Estimates, from a fitted model

compound | ML-estimated optical refractive index
Mn₀.₈Ni₀.₂AgF₃: 1.61
GePb₂Se₄O₁₃: 2.00
CsNi₄SbO₇: 2.00
Co₃As₂O₈: 1.86
NaFePHO₅ (P1̄): 1.80
SeN2O6F4: 1.50
Sr2ZrSiO6: 1.94
TlBrO: 2.27
Cl₀.₆Gd₀.₄MgO₂.₉₆₈: 1.66
TiLi3Al3Os3O14: 2.29
SbO: 2.82
BaCl2F2O7: 1.53
Li₂SiTe₃: 2.57
GaTe₀.₉₉₉₆I₀.₀₀₀₄: 3.16
K₅Al₃F₁₄: 1.35
SrCaYSbO6: 1.89
Nd₃Ga₄.₅Al₀.₅O₁₂: 1.94
Rb6AgBrCl4O4: 1.61
LiGd₀.₉₆Lu₀.₀₄F₄: 1.46
LaGa₀.₇₅Al₀.₂₅O₃: 2.08
K2NiH4S2Cl4: 1.70
Nd₂ZnPdO₆: 2.44
Sr₂Zr₁.₃Ti₀.₇O₆: 2.15
KCsC₂O₂ (R3̄): 1.64
SbH4Se4Br: 2.56
ScBr₃: 1.98
KGaSb₂F₁₀: 1.52
K0.98Rb0.02F: 1.36
NaSiAg2AuSe5: 2.76
CsGdSe₂ (R3̄m): 2.39
Ti0.96La0.04O1.893: 2.49
NaCuBr₃: 1.91